Machine-learning estimates, not calculations

According to ML-estimated r2SCAN+rVV10, Mo2N(001) deposited on NaTlO2(10-14) (remark: this method failed a lab check: work of separation) has a work of separation of 2.6 J/m².